Surrogate-model predictions for real and hypothetical materials

ML-r2SCAN+U gives PdNiF₆ [No. 148] (remark: without LO-TO splitting) a highest zone-center phonon of 588 cm⁻¹.

ML-r2SCAN+rVV10 predicts that Fr2Te [Pnma] (remark: without LO-TO splitting) has a highest zone-center phonon of 105 cm⁻¹.

ML-r²SCAN gives Li4Al3Ge3O12Cl [P-43n] (remark: without LO-TO splitting) a highest zone-center phonon of 911 cm⁻¹.

ML-r²SCAN gives ScKS₂ [No. 12] (remark: without LO-TO splitting) a highest zone-center phonon of 329 cm⁻¹.

ML-r2SCAN+rVV10 predicts that YSb [P63mc] (remark: without LO-TO splitting) has a highest zone-center phonon of 166 cm⁻¹.

ML-r²SCAN predicts that NiAs2 [Pbca] (remark: without LO-TO splitting) has a highest zone-center phonon of 301 cm⁻¹.

ML-r2SCAN+U predicts that TiW₃P₆O₂₄ [No. 1] (remark: without LO-TO splitting) has a highest zone-center phonon of 1273 cm⁻¹.

ML-r²SCAN gives SnNiZr [No. 8] (remark: without LO-TO splitting) a highest zone-center phonon of 232 cm⁻¹.

ML-r²SCAN gives CaRuO3 [P21/m] (remark: without LO-TO splitting) a highest zone-center phonon of 706 cm⁻¹.

ML-r²SCAN gives OsAgF₆ [No. 148] (remark: without LO-TO splitting) a highest zone-center phonon of 656 cm⁻¹.

ML-r²SCAN predicts that GaInMg₆N₆ [No. 115] (remark: without LO-TO splitting) has a highest zone-center phonon of 679 cm⁻¹.

ML-r²SCAN predicts that Rh₉RuTl₂ [No. 164] (remark: without LO-TO splitting) has a highest zone-center phonon of 238 cm⁻¹.

ML-r2SCAN+rVV10 predicts that Ho3Al2BiSe2S8 [P-1] (remark: without LO-TO splitting) has a highest zone-center phonon of 443 cm⁻¹.

ML-r²SCAN gives Ca3SO6 [R-3] (remark: without LO-TO splitting) a highest zone-center phonon of 850 cm⁻¹.

ML-r2SCANh gives TaTiAsO₆ [No. 2] (remark: without LO-TO splitting) a highest zone-center phonon of 922 cm⁻¹.

ML-r²SCAN predicts that Sn₂₄Al₃₆Sr₅ [No. 139] (remark: without LO-TO splitting) has a highest zone-center phonon of 337 cm⁻¹.

ML-r2SCAN+rVV10 predicts that BaCaZnP2 [Cmc21] (remark: without LO-TO splitting) has a highest zone-center phonon of 310 cm⁻¹.

ML-r²SCAN gives SnLi₄ [No. 166] (remark: without LO-TO splitting) a highest zone-center phonon of 399 cm⁻¹.

ML-r²SCAN predicts that Li6BaCd2O6 [R-3] (remark: without LO-TO splitting) has a highest zone-center phonon of 588 cm⁻¹.

ML-r²SCAN predicts that K₃LiS₂O₈ [No. 164] (remark: without LO-TO splitting) has a highest zone-center phonon of 1193 cm⁻¹.

ML-HSEsol gives InMgRbAs₂ [No. 12] (remark: without LO-TO splitting) a highest zone-center phonon of 301 cm⁻¹.

ML-r²SCAN gives Al₂BaO₄ [No. 40] (remark: without LO-TO splitting) a highest zone-center phonon of 919 cm⁻¹.

ML-r²SCAN gives TiNa₂F₆ [No. 146] (remark: without LO-TO splitting) a highest zone-center phonon of 627 cm⁻¹.

ML-HSE predicts that Ca3HfMg2CdTeO11 [C2/c] (remark: without LO-TO splitting) has a highest zone-center phonon of 746 cm⁻¹.

ML-r²SCAN gives Sn₄GeS₅ [No. 118] (remark: without LO-TO splitting) a highest zone-center phonon of 285 cm⁻¹.

ML-r2SCAN+U+rVV10 gives Zn₂Tl₁₂BeBr₁₈ [No. 14] (remark: without LO-TO splitting) a highest zone-center phonon of 396 cm⁻¹.

ML-r²SCAN predicts that In₂Ti₈Zr₅Sb₄ [No. 12] (remark: without LO-TO splitting) has a highest zone-center phonon of 281 cm⁻¹.

ML-r²SCAN predicts that FeMgGe [No. 129] (remark: without LO-TO splitting) has a highest zone-center phonon of 287 cm⁻¹.

ML-r²SCAN predicts that La3O4(NO3) [Cmmm] (remark: without LO-TO splitting) has a highest zone-center phonon of 1582 cm⁻¹.

ML-r2SCAN+U predicts that Mo₂NiO₇ [No. 52] (remark: without LO-TO splitting) has a highest zone-center phonon of 982 cm⁻¹.

ML-r2SCAN+rVV10 predicts that WSc₂N₄ [No. 13] (remark: without LO-TO splitting) has a highest zone-center phonon of 875 cm⁻¹.

ML-r²SCAN predicts that EuSi₂Se₂N₂ [No. 85] (remark: without LO-TO splitting) has a highest zone-center phonon of 1040 cm⁻¹.